Calculated results with some random noise added

Q: What does approximate HSE06 give for a complex of aluminum in place of one hafnium atom and a lanthanum atom occupying a hafnium site in monoclinic HfO2 (remark: the host may rearrange around Al_Hf–La_Hf(+1); a lower state of Al_Hf–La_Hf(+1) may be missing; the host may rearrange around Al_Hf(+1))?
A: The pair binding energy at total charge +1 is 1.88 eV.

Q: What does approximate HSE06 give for Ge on the Al site next to interstitial H in α-Al2O3?
A: The +2/0 thermodynamic level below the CBM is 3.21 eV.

Q: What does approximate HSE06 give for N on C's site next to a vacancy of C in zinc-blende SiC?
A: The +1/0 level relative to the VBM is 2.13 eV.